Wherever a method is named below, the value is a machine-learned estimate of what it would give, not a calculation or measurement. Some random noise has been added.

Q: What is the surrogate r2SCAN relaxed separation work (lower of the values for leaving the impurity on the film or on the substrate) for the Pt(111)/GeO2(101) (rutile structure) interface with O at a coverage of 1/3 ML (remark: not checked against measurements)? A: 0.6 J/m².
The surrogate r2SCAN data give the relaxed separation work (lower of the values for leaving the impurity on the film or on the substrate) for the Os(0001)/B-ended TiB2(0001) (aluminium diboride structure) stack with Si at an areal density of 14.4 nm^-2 between the layers (remark: not checked against measurements) as 2.6 J/m2.
Modelling Rh(001) bonded to TiO2(110) (rutile structure) with B impurities at 6.5e14 cm⁻² in between (remark: not checked against measurements) with surrogate r2SCAN, one finds that the work of adhesion (energy per area to part the interface into relaxed surfaces, leaving the impurity where the energy is lower) is about 0.9 J/m².
Result for Be(0001) deposited over 6.3 atoms/nm² of C on YB2(10-11) (aluminium diboride structure) (remark: this method has passed no lab check, and failed one on pairs that react), surrogate r2SCAN+rVV10 level, relaxed separation work: about 2.59 J/m².
With surrogate r2SCAN, the work of separation (relaxed, with the impurity staying on whichever surface gives the lower energy) for the Mg(0001)-on-LaB6(111) (calcium hexaboride structure) interface carrying 7.6e14 atoms/cm² of Ti (remark: not checked against measurements) is about 1.9 J/m2.
Checked the surrogate r2SCAN work of adhesion (energy per area to part the interface into relaxed surfaces, leaving the impurity where the energy is lower) for the Sb(0001)/rock salt-type NaCl(001) boundary decorated with 9.7 S atoms per square nanometre (remark: not checked against measurements) and got 0.07 J/m2.
Within the surrogate r2SCAN+rVV10 approximation, the film-substrate work of separation (including relaxation, with the impurity remaining on the surface where it is more stable) for Tl(0001) on Al-ended aluminium diboride-type AlB2(0001) with 1.1e15 C atoms per square centimetre where the two meet (remark: this method has passed no lab check, and failed one on pairs that react) takes the value 0.9 J/m².
Next is YOF(0001) (rhombohedral oxyfluoride structure) coated with Co(0001), with O at 0.14 monolayer coverage at the boundary (remark: not checked against measurements), where surrogate r2SCAN puts the relaxed interfacial work of separation at 0.3 J/m2.
Modelling W-ended tungsten carbide-type WC(0001) coated with Mg(0001), with a sheet density of 1.1e15 H atoms per cm² at the boundary (remark: not checked against measurements) with surrogate r2SCAN, one finds that the relaxed separation work (lower of the values for leaving the impurity on the film or on the substrate) is 1.8 J/m2.
With the surrogate r2SCAN functional, the work of separation (relaxed, with the impurity staying on whichever surface gives the lower energy) for In(101) deposited over 4.9 atoms/nm² of Mn on lithium niobate-type LiNbO3(11-20) (remark: not checked against measurements) works out to 0.27 J/m2.
Question: For the TiN(001)/HfSi(111) (FeB structure) junction incorporating 3.1 atoms/nm² of Cl (remark: this method has passed no lab check, and failed one on pairs that react), what is the relaxed work of separation (cost per unit area of detaching the film, with the impurity on the more favourable face) in surrogate r2SCAN+rVV10? Answer: 0.6 J/m2.
Q: What is the surrogate r2SCAN+rVV10 impurity-modified work of separation for Cu(111) on La2SiO5(100) (X1 oxyorthosilicate structure) with Mn at 4.8 atoms per nm² between them (remark: this method failed a lab check: a work of adhesion's change between two substrates)? A: 1.5 J/m2.
The surrogate r2SCAN+rVV10 data give the separation energy per unit area (after relaxation, impurity kept on the side that minimizes the energy) for Bi(0001) bonded to MnP-type NiSi(011) with 7.6e14 atoms/cm² of F in between (remark: this method has passed no lab check, and failed one on pairs that react) as about 0.37 J/m2.
Surrogate r2SCAN | an interface holding O at 0.14 monolayer coverage between RuAl(110) and YF3(001) (β-YF3 structure) (remark: not checked against measurements) | interfacial work of separation (both surfaces relaxed, impurity retained by the one that binds it more strongly) | about 0.53 J/m²
The short answer is that the surrogate r2SCAN relaxed work of separation (impurity left on the energetically preferred surface) for an overlayer of Ta(110) on Ti5Si3(10-10) (Mn5Si3 structure) with a sheet density of 4.0e14 N atoms per cm² at the buried interface (remark: not checked against measurements) is 4.03 J/m².
In the case of Be(0001) deposited over B at a dose of 3.7e14 cm^-2 on NiSi2(110) (fluorite structure) (remark: not checked against measurements), the work of adhesion (energy per area to part the interface into relaxed surfaces, leaving the impurity where the energy is lower) from surrogate r2SCAN is about 2.4 J/m2.
